Predictions of a model fitted to DFT for known or invented materials (not simulated directly):

We ran ML-r²SCAN+rVV10 on orthorhombic perovskite-structured LaScO3(100) with a Ga(010) overlayer (remark: this method failed a lab check) and found that its equilibrium contact angle is 98 deg.

We ran ML-r²SCAN+rVV10 on ζ-Fe2N-structured W2C(101) with a Co(0001) overlayer (remark: this method failed a lab check) and found that its equilibrium contact angle is 50 deg.

When ζ-Fe2N-structured V2C(110) with an Os(0001) overlayer is calculated with ML-r²SCAN+rVV10 (remark: this method failed a lab check), the equilibrium contact angle is 67 deg.

We ran ML-r²SCAN+rVV10 on TiO2-ended cubic perovskite-structured SrTiO3(001) with a Pd(111) overlayer (remark: this method failed a lab check) and found that its equilibrium contact angle is 106 deg.

When fluorite-structured ThO2(110) with a Mo(110) overlayer is calculated with ML-r²SCAN+rVV10 (remark: this method failed a lab check), the equilibrium contact angle is 125 deg.

When TiO2-ended cubic perovskite-structured SrTiO3(001) with an Ag(111) overlayer is calculated with ML-r²SCAN+rVV10 (remark: this method failed a lab check), the equilibrium contact angle is 108 deg.

When C40-structured NbSi2(11−21) with a Pd(001) overlayer is calculated with ML-r²SCAN+rVV10 (remark: this method failed a lab check), the equilibrium contact angle is 0 deg.

We ran ML-r²SCAN+rVV10 on Sn-ended 211 MAX-structured Zr2SnC(0001) with an Au(001) overlayer (remark: this method failed a lab check) and found that its equilibrium contact angle is 32 deg.

When Al-ended 312 MAX-structured Ti3AlC2(0001) with a Be(0001) overlayer is calculated with ML-r²SCAN+rVV10 (remark: this method failed a lab check), the equilibrium contact angle is 69 deg.

We ran ML-r²SCAN+rVV10 on Si-ended W5Si3-structured Mo5Si3(110) with a Sc(0001) overlayer (remark: this method failed a lab check) and found that its equilibrium contact angle is 0 deg.

When Al-ended 211 MAX-structured Ti2AlN(0001) with a Cd(0001) overlayer is calculated with ML-r²SCAN+rVV10 (remark: this method failed a lab check), the equilibrium contact angle is 0 deg.

We ran ML-r²SCAN+rVV10 on Sr-ended orthorhombic perovskite-structured SrHfO3(101) with a Cd(0001) overlayer (remark: this method failed a lab check) and found that its equilibrium contact angle is 57 deg.

When Al-ended 211 MAX-structured Nb2AlC(0001) with an Ag(001) overlayer is calculated with ML-r²SCAN+rVV10 (remark: this method failed a lab check), the equilibrium contact angle is 6 deg.

When rock salt-structured TiC(001) with an Ir(001) overlayer is calculated with ML-r²SCAN+rVV10 (remark: this method failed a lab check), the equilibrium contact angle is 80 deg.

We ran ML-r²SCAN+rVV10 on FeSi-structured CoSi(001) with an Ir(111) overlayer (remark: this method failed a lab check) and found that its equilibrium contact angle is 62 deg.

When Pt(111) on B-ended HfB2(0001) (aluminium diboride structure) is calculated with ML-r²SCAN+rVV10 (remark: this method failed a lab check), the equilibrium contact angle is 0 deg.

When wurtzite-structured GaN(11−20) with a Re(0001) overlayer is calculated with ML-r²SCAN+rVV10 (remark: this method failed a lab check), the equilibrium contact angle is 105 deg.

When In2O3(11−20) (corundum type) with a Cu(111) overlayer is calculated with ML-r²SCAN+rVV10 (remark: this method failed a lab check), the equilibrium contact angle is 100 deg.

We ran ML-r²SCAN+rVV10 on B-ended rhenium diboride-structured ReB2(0001) with a Na(110) overlayer (remark: this method failed a lab check) and found that its equilibrium contact angle is 1 deg.

We ran ML-r²SCAN+rVV10 on rock salt-structured NaCl(110) with an Ag(001) overlayer (remark: this method failed a lab check) and found that its equilibrium contact angle is 130 deg.

When C40-structured TaSi2(10−11) with a Pd(001) overlayer is calculated with ML-r²SCAN+rVV10 (remark: this method failed a lab check), the equilibrium contact angle is 0 deg.

When β-YF3-structured YF3(010) with a Nb(110) overlayer is calculated with ML-r²SCAN+rVV10 (remark: this method failed a lab check), the equilibrium contact angle is 138 deg.

We ran ML-r²SCAN+rVV10 on Ca(111) on N-ended TaN(0001) (tungsten carbide structure) (remark: this method failed a lab check) and found that its equilibrium contact angle is 0 deg.

We ran ML-r²SCAN+rVV10 on Si-ended X1 oxyorthosilicate-structured La2SiO5(010) with a Cd(0001) overlayer (remark: this method failed a lab check) and found that its equilibrium contact angle is 82 deg.